A fitted model's guesses for possibly hypothetical materials:

Within ML-DFT (r2SCAN), SrMoS₂O₈ [#148] is found to have a conduction-band effective mass of 9 m₀.
PdSi on amorphous SiO2 was studied in ML-DFT (r2SCAN) (remark: a learned potential made the glass), where its unrelaxed work of separation equals 0.4 J m-2.
Within ML-r²SCAN+rVV10 with HSE06 band edges, AgCoO₂(0001) covered by PdSi(011) (remark: this method failed a lab check) is found to have an electron injection barrier of 1.4 eV.
Within ML-HSE06 + SOC, the GaAsSb (Sb content 68.75%)–InAs heterointerface (substrate: AlAs₀.₅Sb₀.₅(001)) (remark: this method failed a lab check) is found to have a conduction-band edge of InAs above that of GaAs₀.₃₁₂₅Sb₀.₆₈₇₅ of -0.7 eV.
TaS2 on GaN(0001) was studied in ML-DFT (r2SCAN), where its interfacial energy equals 0.8 J m-2.
Within ML-DFT (r2SCAN), Y3RhSn3 [C2/m] is found to have an estimated band gap of 0.0 eV.
Within ML-DFT (r2SCAN), Si₂O₃Cl₂ [#90] is found to have a conduction-band effective mass of 0.5 m₀.
Pt₂Bi₁₁AgBa₈ [#4] was studied in ML-r²SCAN+rVV10, where its formation energy from the elements equals -0.9 eV/atom.